Machine-learning estimates, not calculations

NdB6(111)/Cu3Au(111) junction by ML-estimated r2SCAN+rVV10 → work of separation 2 J/m²
Co2MnSi(111)/Ir(111) junction by ML-estimated r2SCAN+rVV10 → work of separation 4.8 J/m²